Surrogate-model predictions

Calculations on Ba substituting C and migrating via a C vacancy in TiC (space group Fm-3m) (rock-salt) with ML-r2SCAN yield a migration barrier of 4.75 eV. With ML-estimated r2SCAN, we obtain for In_Si with a neighbouring V_Si carrying total charge -1 in SiC (space group F-43m) (3C) an energy barrier for diffusion (excluding formation) of 4.86 eV. Calculations on interstitial In diffusion in ZrSiO4 (space group I41/amd) (zircon-type, charge +1) with ML-estimated HSE06 yield a migration energy of 0.21 eV. With surrogate r2SCAN, we obtain for the 0 state of the C interstitial in La2O3 (hexagonal) an energy barrier for diffusion (excluding formation) of 1.55 eV. Calculations on zirconium migration by the interstitial mechanism in InP (space group F-43m) (zinc-blende, charge 0) with ML-estimated HSE06 yield a migration barrier of 1.4 eV. With ML-predicted r2SCAN, we obtain for the Au_Rh-V_Rh pair in fcc Rh a rate-limiting migration barrier of 1.79 eV. With ML-estimated r2SCAN, we obtain for diffusing Au interstitials in the -1 charge state in LaAlO3 (rhombohedral) an energy barrier for diffusion (excluding formation) of 1.11 eV. With ML-HSE06, we obtain for diffusing Pt interstitials [0] in CdTe (zinc-blende) a migration enthalpy of 0.72 eV. Calculations on Fe substituting Zr and migrating via a Zr vacancy with charge -3 in tetragonal ZrO2 with surrogate HSE06 yield a migration enthalpy of 3.04 eV. With surrogate r2SCAN, we obtain for F hopping via vacancies in Ir (space group Fm-3m) (fcc, on Ir's site, paired with a vacancy of Ir) a kinetic barrier to long-range diffusion of 1.52 eV. With ML-predicted r2SCAN, we obtain for Ti_i in charge state 0 in bixbyite Y2O3 a hopping barrier for long-range diffusion of 1.56 eV. Calculations on Mn in interstitial configuration carrying total charge +3 in hafnon, HfSiO4 with estimated HSE06 yield a diffusion barrier of 0.66 eV. With surrogate HSE06, we obtain for the +2 state of mobile interstitial Pt in ZnTe (space group F-43m) (zinc-blende) an activation energy for migration of 0.83 eV. With estimated r2SCAN, we obtain for Sb migration by the interstitial mechanism in BAs (space group F-43m) (zinc-blende, charge +1) a migration barrier of 1.59 eV. Calculations on Fe_i, q = +1 in bulk 2H-WSe2 with ML-estimated r2SCAN yield a hopping barrier for long-range diffusion of 0.88 eV. Calculations on Ni migration by the interstitial mechanism in C (space group Fd-3m) (diamond-cubic, charge +1) with ML-estimated HSE06 yield an energy barrier for diffusion (excluding formation) of 0.54 eV. Calculations on the -2 state of Zr_Si–V_Si pair in Si (space group Fd-3m) (diamond-cubic) with surrogate r2SCAN yield a hopping barrier for long-range diffusion of 2.21 eV. Calculations on the B interstitial in charge state -1 in bixbyite In2O3 with surrogate HSE06 yield a hopping barrier for long-range diffusion of 1.89 eV. Calculations on the +4 state of interstitial Ge in Cu2O (space group Pn-3m) (cuprite) with ML-predicted r2SCAN yield a migration barrier of 0.93 eV. With estimated r2SCAN, we obtain for the Sb interstitial in the -1 charge state in zinc-blende ZnS a migration barrier of 0.73 eV. With surrogate r2SCAN, we obtain for Sb in interstitial configuration with charge +1 in quartz-type GeO2 a migration energy of 0.89 eV. Calculations on the W_Zn–V_Zn complex, q = -2 in ZnSe (zinc-blende) with ML-estimated r2SCAN yield a migration barrier of 1.74 eV. Calculations on Ag migration by the interstitial mechanism in SiGe (space group F-43m) (ordered zinc-blende, charge 0) with ML-predicted r2SCAN yield a migration energy of 0.46 eV. Calculations on substitutional I on the W sublattice diffusing with a W vacancy in bcc W with ML-predicted r2SCAN yield a migration barrier of 2.1 eV.